Machine-learning estimates, not calculations

1. tetragonal Mo5Si3(110) on top of cubic TiW(100) [bcc (100)]: surrogate r²SCAN+rVV10 work of separation 4.37 J/m²
2. hexagonal MgTe(11-20) on top of tetragonal TmOI(001): surrogate r²SCAN+rVV10 work of separation 0.19 J/m²